Estimated by a model fitted to DFT

When Zn(0001)/Mg-terminated aluminium diboride-type MgB2(0001) is calculated with ML-predicted r²SCAN+rVV10 (remark: this method has passed no lab check, and failed one on pairs that react), the work of separation is 1.78 J/m².

When hexagonal Dy(0001)/orthorhombic Ru5Si3(110) is calculated with ML-predicted r²SCAN+rVV10, the work of separation is 4.2 J/m².

We ran ML-predicted r²SCAN+rVV10 on orthorhombic YGe(010)/hexagonal TaB2(10-11) and found that its work of separation is 2.67 J/m².

When cubic V(110)/tetragonal Zr2Si(211) is calculated with ML-predicted r²SCAN+rVV10, the work of separation is 3.97 J/m².

When cubic LiF(100)/rhombohedral Sr2NBr(10-14) is calculated with ML-predicted r²SCAN+rVV10, the work of separation is 0.47 J/m².

We ran ML-predicted r²SCAN+rVV10 on Fm-3m TaC(100) on Pnma Sr3SiO(010) (remark: this method failed a lab check: work of separation) and found that its work of separation is 1.27 J/m².

When orthorhombic BaMgF4(010)/rhombohedral AgScO2(0001) is calculated with ML-predicted r²SCAN+rVV10, the work of separation is 0.73 J/m².

We ran ML-predicted r²SCAN+rVV10 on tetragonal Hf3Si2(110)/cubic Gd2Ti2O7(110) (remark: this method failed a lab check: work of separation) and found that its work of separation is 2.92 J/m².

When Fm-3m NbC(100) on Pn-3m SiC2N4(110) is calculated with ML-predicted r²SCAN+rVV10 (remark: this method failed a lab check: work of separation), the work of separation is 0.64 J/m².

When hexagonal Tc(0001)/cubic Ir(100) is calculated with ML-predicted r²SCAN+rVV10, the work of separation is 5.87 J/m².

We ran ML-predicted r²SCAN+rVV10 on monoclinic NbSe3(001)/rhombohedral CdCN2(01-12) (remark: this method failed a lab check: work of separation) and found that its work of separation is 0.56 J/m².

When hexagonal Ru(10-11)/monoclinic TiS3(001) is calculated with ML-predicted r²SCAN+rVV10 (remark: this method failed a lab check: work of separation), the work of separation is 2.52 J/m².

We ran ML-predicted r²SCAN+rVV10 on Fm-3m NdSe(100) on Cmcm InI(010) (remark: this method failed a lab check: work of separation) and found that its work of separation is 0.75 J/m².

We ran ML-predicted r²SCAN+rVV10 on orthorhombic Nb2B3(010)/hexagonal Mo2GaC(0001) and found that its work of separation is 4.94 J/m².

We ran ML-predicted r²SCAN+rVV10 on cubic CoSi(100)/cubic ScB12(110) and found that its work of separation is 3.47 J/m².

We ran ML-predicted r²SCAN+rVV10 on trigonal Ta2N(10-10)/hexagonal PtSn(10-10) and found that its work of separation is 2.64 J/m².

When cubic HoMg(100)/cubic Ag(111) is calculated with ML-predicted r²SCAN+rVV10, the work of separation is 2.22 J/m².

When tetragonal SnF4(001)/cubic LiCl(100) is calculated with ML-predicted r²SCAN+rVV10, the work of separation is 0.14 J/m².

When Ba(110)/monoclinic tungsten trioxide-type WO3(010) is calculated with ML-predicted r²SCAN+rVV10 (remark: this method failed a lab check: a work of adhesion's change between two substrates), the work of separation is 2.67 J/m².

We ran ML-predicted r²SCAN+rVV10 on tetragonal MnF2(100)/hexagonal MoSe2(0001) and found that its work of separation is 0.28 J/m².

We ran ML-predicted r²SCAN+rVV10 on cubic Cu(100)/cubic Fe4N(111) and found that its work of separation is 3.47 J/m².

We ran ML-predicted r²SCAN+rVV10 on cubic VRh3(110)/orthorhombic Sr2Si(100) (remark: this method failed a lab check: work of separation) and found that its work of separation is 2.82 J/m².

When orthorhombic HfSi(001)/hexagonal YGa2(11-20) is calculated with ML-predicted r²SCAN+rVV10, the work of separation is 2.09 J/m².

When cubic RhSi(100)/tetragonal In(101) is calculated with ML-predicted r²SCAN+rVV10, the work of separation is 1.66 J/m².